CoAl (110) on AlN (11−20) (wurtzite type) by ML-r2SCAN+rVV10 with HSE06 band edges -> electron barrier 2.97 eV
tetragonal As1 Bi1 O1 V1 (space group P4/nmm, tetragonal) by ML-r²SCAN -> estimated band gap 0.00 eV
ScZr2N3 (space group Immm), (011) surface by ML-RPBE -> adsorption energy of C by RPBE 2.82 eV
monoclinic Mg3 Mo1 Nb2 (space group P2_1/m, monoclinic) by ML-PBEsol -> resistivity at 300 K 34.0 μΩ cm
OsO2 contact to β-Ga2O3 (100) by ML-r2SCAN with HSE06 band edges (remark: this method failed a lab check) -> electron barrier 1.66 eV
orthorhombic Mn1 O5 Pt2 (space group Pbcn, orthorhombic), v_O^{0} center, O-rich by ML-r2SCAN+U -> defect formation energy 2.57 eV
amorphous Al0.8B0.2O1.25N0.17 by ML-r2SCAN+rVV10 (remark: a learned potential made the glass) -> Young's modulus 151 GPa
trigonal Ag1 S2 Y1 (space group P3m1, trigonal), Mg_Y center by ML-HSE06 (remark: further charges may be stable) -> transition level above valence band (0/-1) 0.12 eV
Y3InSb2Te2 (space group R-3m) by ML-r²SCAN -> bulk modulus 46.2 GPa
orthorhombic B3 K1 O9 Sr4 (space group Ama2, orthorhombic) by ML-r²SCAN -> hole mass 7.3 m_e
monoclinic K5 O6 Pu1 (space group C2/m, monoclinic), Nb_K center, in the growth that favours it most by ML-r2SCAN with HSE06 band edges (remark: further charges may be stable) -> formation energy with Fermi level in mid gap 3.03 eV
tetragonal Cu2 In1 Th2 (space group P4/mbm, tetragonal) by ML-r²SCAN (remark: without LO-TO splitting) -> top optical phonon 169 cm⁻¹